Estimates, from a fitted model

ML-estimated lattice parameter c [Å]:
rhombohedral Cd41Co8 [R-3]: 6.7
trigonal Co0.25Al0.1Ti0.9S2 [P-3m1]: 10.4
Ba4O12Pt3Ta [R-3m]: 20.5
CsScO2 [R-3m]: 18.0
trigonal Ag2H6PtS6 [P-3]: 7.5
tetragonal TlSeF [P4/nmm]: 9.1
trigonal Ce0.9Tb0.1Al2Ge2 [P-3m1]: 8.2
hexagonal Mn3Bi2O9 [P6_3/m]: 7.0